At the ML-r2SCAN+rVV10 level, the Mg (10-10)–single-layer GaS interface shows a unrelaxed work of separation of 0.28 J/m².

According to ML-r2SCAN+rVV10, Cs4Zn2SnSiTe8 [Cc] has a bulk modulus of 17.3 GPa.

At the ML-r2SCAN+rVV10 level, the Ni (111)–single-layer SnS2 interface shows a unrelaxed work of separation of 2.83 J/m².

According to ML-r2SCAN with HSE06 band edges, Mo on Sr's site in Sr2Mo3O8 [P63mc] (in the growth that favours it most) (remark: further charges may be stable) has a formation energy with Fermi level in mid gap of 1.44 eV.

According to ML-DD-RSH-CAM, a Si-on-S substitution (Si_S) in S3Sc2 [P-1] (remark: further charges may be stable) has a transition level above valence band (0/-1) of 1.95 eV.

According to ML-DFT (r2SCAN), the Ba3MgO4(01-15) surface [R-3m] has a surface energy of 0.42 J/m².

At the ML-hybrid DFT (HSE06) level, C12H30N2O7 [Pm] shows a predicted band gap of 6.94 eV.

According to ML-r2SCAN+rVV10, KLa2CuS4 [Cmcm] has a hole mass of 2.13 m_e.

At the ML-DFT (r2SCAN) level, InSb2V6 [P4_2/mnm] shows a bulk modulus of 107 GPa.

According to ML-DFT (r2SCAN), Ra [P6/mmm] has a mean linear thermal expansion at 300 K of 21.4 ppm/K.

According to ML-DFT (r2SCAN), Cd3MnZr2O9 [P42/n] has a shear modulus of 70 GPa.

At the ML-r2SCAN+rVV10 level, Fm-3m Al(110) on Pnma Sb2Se3(100), fit 2 (remark: this method failed a lab check) shows a work of separation of 0.68 J/m².

According to ML-r2SCAN+rVV10, amorphous Ge38Si16Te36Se10 (remark: a learned potential made the glass) has a Young's modulus of 32.1 GPa.

At the ML-r2SCAN+U+rVV10 level, MnAlHfO7 [F-43m] shows a shear modulus of 30.8 GPa.

According to ML-r2SCAN+rVV10, CuO6RuTa [P4_2nm] (remark: without LO-TO splitting) has a highest zone-center phonon frequency of 802 cm⁻¹.

At the ML-HSE06+SOC level, the Zn0.125Mg0.875S/GaP0.375Sb0.625 heterojunction on InP(001) (remark: this method failed a lab check) shows an electron barrier from the first layer into the second of -0.33 eV.

At the ML-r2SCAN+rVV10 with HSE06 band edges level, the PtTe2 (0001) [P-3m1]/TiO2 (101) [I4_1/amd] interface (remark: this method failed a lab check) shows an electron barrier of 0.25 eV.

According to ML-r2SCAN with HSE06's shift, amorphous HfO2-TiO2-SiO2 (17 mol% TiO2 and 14 mol% SiO2, balance HfO2) (remark: a learned potential made the glass; this method failed a lab check) has a predicted Tauc gap of 4.36 eV.

At the ML-DFT (r2SCAN) level, an amorphous SiO2/HfO2 stack with an oxide layer whose cations are 75% strontium and 25% mercury (remark: a learned potential made the glass; this method failed a lab check; the HfO2 is largely crystalline) shows a threshold shift of -1.199 V.

According to ML-r2SCAN+rVV10, (ScH4)2Zn3(HPO4)4·8H2O [P-1] has a mean electron effective mass of 4.7 electron masses.

At the ML-DFT (r2SCAN) level, C3N4Tl8 [R-3m] shows a mean linear thermal expansion at 300 K of 20.7 ppm/K.

At the ML-DFT (r2SCAN) level, Mg2Ge2SbP3 [C2] shows a mean lattice thermal conductivity with one isotope of each element at 300 K by the Boltzmann equation in r2SCAN of 12.4 W/(m K).

According to ML-DFT (r2SCAN), AtBiMgO2 [I4mm] has a mean electron effective mass of 0.242 electron masses.

At the ML-r2SCAN+rVV10 level, C8H9N3O2S2 [P-1] shows a mean electron effective mass of 5.3 electron masses.